Estimated by a model fitted to DFT

Ir (111) in contact with PdSi (111) (MnP type)
functional: surrogate r2SCAN+rVV10
remark: this method has passed no lab check, and failed one on pairs that react
work of separation: 3.67 J/m²

film of β-Mo2N (101) on cubic Nb3Pt (110)
functional: surrogate r2SCAN+rVV10
work of separation: 5.22 J/m²

film of fcc Pd (111) on rhombohedral BaNiF6 (10-10)
functional: surrogate r2SCAN+rVV10
remark: this method failed a lab check: work of separation
work of separation: 0.88 J/m²

film of rhombohedral LaCuO3 (01-12) on monoclinic ZrSe3 (001)
functional: surrogate r2SCAN+rVV10
remark: this method failed a lab check: work of separation
work of separation: 0.63 J/m²

R-3c LaAlO3(10-14) on Pnma YAlO3(001)
functional: surrogate r2SCAN+rVV10
work of separation: 3.79 J/m²

film of L12 NbRh3 (100) on orthorhombic Ru5Si3 (010)
functional: surrogate r2SCAN+rVV10
work of separation: 4.86 J/m²

film of orthorhombic YSi (111) on orthorhombic SrRuO3 (010)
functional: surrogate r2SCAN+rVV10
work of separation: 4.43 J/m²

film of cubic TmMg (100) on orthorhombic Sr2In2O5 (100)
functional: surrogate r2SCAN+rVV10
remark: this method failed a lab check: work of separation
work of separation: 4.34 J/m²